Estimated by a model fitted to DFT

We ran surrogate r2SCAN+rVV10 on I4/mcm Ta2Si(101) on P-421m BaTe3(101) (remark: this method failed a lab check: work of separation) and found that its work of separation is 2 J/m^2.
When tetragonal NbGa3 (001) grown on trigonal Ti3O (0001) is calculated with surrogate r2SCAN+rVV10, the work of separation is 4.1 J/m^2.
We ran surrogate r2SCAN+rVV10 on cubic rubidium iodide (110) grown on orthorhombic Ca2Ga2O5 (010) and found that its work of separation is 0.6 J/m^2.
We ran surrogate r2SCAN+rVV10 on hexagonal tantalum digermanide (10-11) grown on tetragonal molybdenum dioxide (001) and found that its work of separation is 1.8 J/m^2.
When Sb(0001) on TaC(110) (rock salt structure) is calculated with surrogate r2SCAN+rVV10 (remark: this method has passed no lab check, and failed one on pairs that react), the work of separation is 1.5 J/m^2.
We ran surrogate r2SCAN+rVV10 on Fd-3m HfW2(110) on P42/mnm MoO2(100) and found that its work of separation is 3.5 J/m^2.
We ran surrogate r2SCAN+rVV10 on orthorhombic LaRh (010) grown on hexagonal Ru2B3 (10-11) and found that its work of separation is 3.1 J/m^2.
We ran surrogate r2SCAN+rVV10 on cubic cesium fluoride (110) grown on cubic gadolinium stannate (110) and found that its work of separation is 0.7 J/m^2.
We ran surrogate r2SCAN+rVV10 on P6/mmm NdGa2(10-12) on Pnma SrHfO3(010) (remark: this method failed a lab check: work of separation) and found that its work of separation is 1.8 J/m^2.
We ran surrogate r2SCAN+rVV10 on tetragonal tin dioxide (110) grown on cubic potassium hexachlorostannate (110) and found that its work of separation is 0.5 J/m^2.
We ran surrogate r2SCAN+rVV10 on P42/mnm CrO2(101) on Fm-3m Ag(111) and found that its work of separation is 1.5 J/m^2.
We ran surrogate r2SCAN+rVV10 on Fd-3m PrPt2(111) on Pm-3m TaIr3(111) and found that its work of separation is 4.1 J/m^2.